Estimated by a model fitted to DFT

orthorhombic ZrGe (001) grown on tetragonal TiH$_{2}$ (101)
functional: ML-predicted r2SCAN+rVV10
ideal work of separation: 1.92 J m-2

F-43m InP(100) on Fm-3m RbI(100)
functional: ML-predicted r2SCAN+rVV10
ideal work of separation: 0.3 J m-2